# Neural-network predictions for materials that may not exist (not calculations)

crystal; space group; case; functional; remark; result
CeSbO4; P21/c; -; ML-r²SCAN+U; -; bulk modulus 132 GPa
Ir₃Ru/HfO₂ stack; -; -; ML-r2SCAN; "a learned potential made the glass; this method failed a lab check"; effective work function 4.7 eV
Bi3SbS6; Pm; -; ML-r²SCAN+rVV10; -; shear modulus 16 GPa
La(111) on TiSi2(010) (C54 structure); -; -; ML-r²SCAN+rVV10; this method failed a lab check; work of separation 2.8 J/m²
ScGa2 on CdTe(001); -; -; ML-r2SCAN; -; interface energy 0.3 J/m²
CdP₂; P4/nmm; missing P atom; ML-HSE06; further charges may be stable; transition level above valence band (0/-1) 1.0 eV
hexagonal Zr₅Si₃(10-10)/body-centered cubic Nb(110); -; -; ML-r²SCAN+rVV10; this method failed a lab check; work of separation 4.1 J/m²
amorphous Zr₂₆In₆Te₆₈ (at.%); -; -; ML-r²SCAN with HSE06's shift; "a learned potential made the glass; this method failed a lab check"; estimated Tauc gap 1.1 eV
HfNi₂Sn₂(103) surface; I4/mmm; -; an ML model of the study of adsorption in HSE06 (starting from r²SCAN's structures); -; adsorption energy of H by HSE06 -0.3 eV
CaSe₂(10-2) surface; P2₁/c; from the bulk band edges; ML-r2SCAN; -; ionization potential 4.7 eV
La9Ga2BiO18; I213; -; ML-r2SCAN; -; electronic permittivity 4.3
VW₇; P6₃; -; ML-r2SCAN; -; bulk modulus 306 GPa
Pb₃As₂S₈; R-3c; -; ML-HSE06; -; electronic permittivity 6.9
Dy₂Co(SO₄)₂(TeO₃)₂; P-1; -; ML-r2SCAN; -; bulk modulus 50 GPa
Nb7VO20; Immm; -; ML-r²SCANh; -; formation energy -2.9 eV/atom
Sr0.5Pb0.5GeO3/BaSnO3 on PrScO3(001); -; -; an ML model of a dielectric-dependent hybrid with spin–orbit coupling; this method failed a lab check; electron barrier from the first layer into the second 0.9 eV
FeCo₃Cu₃NiO₈; P1; -; ML-r²SCAN+U; -; bulk modulus 167 GPa
Na₃VO₃S; Pbca; missing S atom; ML-HSE06; further charges may be stable; transition level above valence band (+1/0) 2.7 eV
Ti2Au2In; P4/mbm; -; ML-PBEsol; -; shear modulus 53 GPa
amorphous SiO₂/HfO₂ with a mixed-oxide dipole layer (75% Sr, 25% Zr); -; -; ML-r2SCAN; "a learned potential made the glass; this method failed a lab check; the HfO2 is largely crystalline"; threshold shift -0.95 V
Ag; -; dilute Mn solute; ML-r2SCAN; -; heat of solution from its element 0.2 eV
MgSnP₂; I-42d; missing P atom; ML-r²SCAN with HSE06 band edges; further charges may be stable; transition level above valence band (0/-1) 1.2 eV
Rh₁₄IrCu; Amm2; -; ML-r2SCAN; -; formation energy 0.0 eV/atom
amorphous Y49Al38S13 oxide; -; -; ML-HSE06; a learned potential made the glass; estimated gap with tail states 5.4 eV